Neural-network predictions for real and hypothetical materials

When RbY2PAl2Ti2O12 (Cm) is calculated with ML-r2SCAN meta-GGA, the shear modulus is 62 GPa.
When NiPd2Ta (No. 59) is calculated with ML-r2SCAN meta-GGA, the shear modulus is 81 GPa.
We ran ML-r2SCAN+rVV10 on ordered Sn0.5Ge0.5Te2 (No. 10) and found that its shear modulus is 12.4 GPa.
When KRh2O6 (P-3m1) is calculated with ML-r2SCAN meta-GGA, the shear modulus is 28.0 GPa.